Predictions of a model fitted to DFT for known or invented materials:

We ran ML-r²SCAN with HSE06 band edges on Ni on Ca's site in CaIn2S4 (space group Cccm) (remark: further charges may be stable) and found that its ε(0/-1) − E_v is 2.12 eV.
When yttrium incorporated on the bismuth sublattice in SrBi₂O₆ (space group P3̄1m, trigonal) is calculated with ML-r²SCAN with HSE06 band edges (remark: further charges may be stable), the ε(0/-1) − E_v is 1.68 eV.